Estimates, from a fitted model

Each compound, then its ML-estimated band gap [electron-volts]
PbBi3.2Ga0.8Te4S3, 0.36
Rb3SiTe3, 2.4
I6Rb2Se, 1.3
SmFeSiO5, 2.5
Mg0.465Mn0.465Zn2.022Ga0.048O3, 3.3
AgErS2, 2.5
O3SbSm, 3.1
Bi3KTe5, 0.20
Al2GeH4Sr, 1.4
Zn0.61Mn0.45Sm0.97Fe0.97O4, 1.7
Zr0.92Hf0.08CdO3 (R-3, no. 148), 4.3
Cu1.001Ga1.3158In3.0702Se8.613, 1.4
Na0.94K0.06Br, 6.9
AgCr2O8Tb, 1.9
I4InKO12, 4.2
Cs5BiP4Se11.52S0.48, 1.8